Values estimated by a neural network for known or invented materials (not simulated directly).

1. In3 Sc2 Se6 Y1 (space group C2/m), substitutional P on the Se site: ML-DD-RSH-CAM (remark: further charges may be stable) ε(0/1−) − Ev 0.00 eV
2. La1 O4 Y1 (space group C2/m), H at an interstitial site: ML-HSE06 hybrid DFT (remark: further charges may be stable) ε(0/1−) − Ev 1.79 eV
3. HgRhTeO6 (space group C2/c), Al on Rh's site: ML-HSE06 hybrid DFT (remark: further charges may be stable) ε(0/1−) − Ev 0.46 eV
4. Cs1 Se2 Tl1 (space group C2/c), Tl vacancy defect: ML-HSE06 hybrid DFT (remark: further charges may be stable) ε(0/1−) − Ev 1.07 eV
5. enstatite (MgSiO₃), substitutional Li on the Mg site: ML-DD-RSH-CAM (remark: further charges may be stable) ε(0/1−) − Ev 2.95 eV
6. Hg7 S8 Zn1 (space group Amm2), Hg vacancy defect: ML-r2SCAN meta-GGA (remark: further charges may be stable) ε(0/1−) − Ev 0.40 eV
7. Ag2 Mg1 S4 Sn1 (space group I-4), substitutional Sb on the Sn site: ML-r2SCAN with HSE06 band edges (remark: further charges may be stable) ε(0/1−) − Ev 1.68 eV
8. Mg1 O6 Sr2 Te1 (space group C2/m), substitutional Cu on the Mg site: ML-r2SCAN with HSE06 band edges (remark: further charges may be stable) ε(0/1−) − Ev 3.47 eV
9. Zn2V2O7 (space group C2/c), Si on V's site: ML-HSE06 hybrid DFT (remark: further charges may be stable) ε(0/1−) − Ev 0.98 eV
10. N2 Te3 Zr3 (space group Cm), substitutional In on the Zr site: ML-HSE06 hybrid DFT (remark: further charges may be stable) ε(0/1−) − Ev 0.01 eV
11. Be1 Ge1 N2 (space group I-42d), Be-on-Ge antisite defect: ML-r2SCAN with HSE06 band edges (remark: further charges may be stable) ε(0/1−) − Ev 0.95 eV
12. Hf1 O4 Zr1 (space group P2₁), substitutional N on the O site: ML-r2SCAN with HSE06 band edges (remark: further charges may be stable) ε(0/1−) − Ev 2.18 eV